Machine-learning estimates, not calculations

ML-estimated r2SCAN+rVV10 gives Na(110) on AlPO4(10−12) (berlinite structure) (remark: this method failed a lab check: a work of adhesion's change between two substrates) a separation work of 0.9 J m-2.